These notes report only estimates from a machine-learned model of what the named methods would give, not calculations or measurements. Some random noise has been added.

Question: For Zr5Ge3 on SiGe(110) with the tellurium-on-Si substitution at the interface (remark: an idealized interface), what is the dopant segregation energy (best interface site relative to the semiconductor interior, negative if the interface is preferred) in estimated r²SCAN? Answer: -2.6 eV.
Within the estimated r²SCAN approximation, the segregation energy for an extra chlorine atom between lattice sites where aluminum meets silicon(111) (remark: an idealized interface) takes the value -3.3 eV.
The estimated r²SCAN value of the interfacial segregation energy for the Na_i defect at the interface that germanium(100) forms with amorphous hafnium oxide (remark: an idealized interface; a learned potential made the glass) is -3.62 eV.
For the best-site segregation energy for interstitial hydrogen placed at the triiron silicide-on-silicon(111) interface (remark: an idealized interface), the estimated r²SCAN value is -1.4 eV.
This section concerns an interface between cadmium and SiGe(110) containing hafnium at an interstitial site (remark: an idealized interface), whose segregation energy (best interface site versus semiconductor bulk, negative values favour pile-up) in estimated r²SCAN is -1.95 eV.
Within estimated r²SCAN, the interfacial segregation energy for an extra zinc atom between lattice sites in the interfacial region of VNi2/germanium(100) (remark: an idealized interface) comes to -1.6 eV.
Going by estimated r²SCAN, the segregation energy (best interface site versus semiconductor bulk, negative values favour pile-up) for phosphorus substituting for Si at the interface of SiGe(100) with an overlayer of zirconium digermanide (remark: an idealized interface) should be -0.3 eV.
Using estimated r²SCAN, we find that the energy of segregation (dopant at the optimal interface site minus dopant in the semiconductor) for an extra titanium atom between lattice sites at the interface of silicon(100) with an overlayer of Hf5Ga3 (remark: an idealized interface) is about -2.16 eV.
